Estimates for ideal, clean interfaces

NiAs(101̄1) [P6₃/mmc]/CuBSe₂(110) [I4̄2d]; ML-estimated r2SCAN+rVV10 (remark: this method failed a lab check: work of separation); work of separation 0.82 J/m²
Ti₂N(210) [P4₂/mnm]/PtSb(101̄0) [P6₃/mmc]; ML-estimated r2SCAN+rVV10; work of separation 3.19 J/m²
P6/mmm LaGa2(0001) on Fm-3m LiBr(110); ML-estimated r2SCAN+rVV10 (remark: this method failed a lab check: work of separation); work of separation 0.78 J/m²
Pm-3m HfRu(100) on P42/mnm MgTa2O6(100); ML-estimated r2SCAN+rVV10 (remark: this method failed a lab check: work of separation); work of separation 2.44 J/m²
P4/mmm TiAl(110) on Fd-3m Ge(110); ML-estimated r2SCAN+rVV10 (remark: this method failed a lab check: work of separation); work of separation 2.5 J/m²
PtSe₂(0001) [P3̄m1]/Co₂Al₉(101) [P2₁/c]; ML-estimated r2SCAN+rVV10; work of separation 1.32 J/m²
R-3m PdCoO2(0001) on R-3m Ti5Al2C3(0001); ML-estimated r2SCAN+rVV10; work of separation 7.02 J/m²
Pm(0001) [P6₃/mmc]/ScAl₃(111) [Pm3̄m]; ML-estimated r2SCAN+rVV10; work of separation 2.32 J/m²